Learned estimates of DFT results for materials that may not exist:

Formula & Symmetry & Method & Static permittivity \\
\hline
KNaLaTaO5 & P4/nmm & ML-r²SCAN & 13 \\
trigonal Ba$_4$Sb$_2$O$_9$ & P$\bar{3}$c1, no. 165 & ML-r²SCAN & 17 \\
triclinic CsH$_3$Cr$_2$O$_6$ & P$\bar{1}$, no. 2 & ML-r²SCAN & 7 \\
monoclinic Zn$_6$Sn$_3$Ge$_{10}$O$_{32}$ & Pc, no. 7 & ML-r²SCAN & 11 \\
CaIn2Te4 & Cccm & ML-r2SCAN and r2SCAN+rVV10 & 16 \\
triclinic Rb$_7$HfNi$_7$Te$_{11}$Pt & P$\bar{1}$, no. 2 & ML-r2SCAN and r2SCAN+rVV10 & 12 \\
monoclinic Gd$_2$CoFeO$_4$ & P2/m, no. 10 & ML-r2SCAN+U and HSE06 & 20 \\
triclinic V$_2$O$_5$ & P1, no. 1 & ML-HSE & 23 \\
tetragonal Li$_4$IrO$_4$ & I4/m, no. 87 & ML-r2SCANh & 9 \\
thallous chloroplatinate & Fm-3m, #225 & ML-r2SCAN and r2SCAN+rVV10 & 12 \\
tetragonal Rb$_2$Tl$_4$Sn$_3$Pd$_3$Br$_{12}$F$_6$ & I4/mcm, no. 140 & ML-r²SCAN & 18 \\
triclinic Al$_3$CrCd$_6$Au$_4$S$_{14}$ & P$\bar{1}$, no. 2 & ML-r2SCAN and r2SCAN+rVV10 & 10 \\
triclinic CuRuO(AsO$_4$) & P$\bar{1}$, no. 2 & ML-r²SCAN & 16 \\
rhombohedral Li$_3$SnF$_6$ & R$\bar{3}$, no. 148 & ML-r²SCAN & 11 \\
trigonal SrZnBe$_2$(BO$_3$)$_2$F$_2$ & P$\bar{3}$, no. 147 & ML-r²SCAN & 9 \\
Mg3NiO4 & P-43n & ML-r²SCAN & 10 \\
rhombohedral SrLi$_2$BeGePbS$_5$ & R3, no. 146 & ML-r2SCAN and r2SCAN+rVV10 & 21 \\
rhombohedral CoGeF$_6$ & R$\bar{3}$, no. 148 & ML-r2SCAN+U and HSE06 & 5.0 \\
monoclinic Ti$_3$CF$_8$ & P2/m, no. 10 & ML-HSE & 11 \\
tetragonal Li$_2$CdSiSe$_4$ & I$\bar{4}$, no. 82 & ML-r2SCANh & 8 \\
triclinic Zr$_3$(SO$_4$)$_2$(OH)$_5$·2H$_2$O & P1, no. 1 & ML-r2SCAN+U+rVV10 and HSE06 & 9 \\
rhombohedral Sr$_3$LaTa$_3$O$_{12}$ & R$\bar{3}$, no. 148 & ML-r²SCAN & 31 \\
La3ScAl3Ge6N15 & P4bm & ML-r²SCAN & 17 \\
cubic La$_2$SiGeO$_7$ & Fd$\bar{3}$m, no. 227 & ML-r2SCAN, with HSE06's ε∞ & 21 \\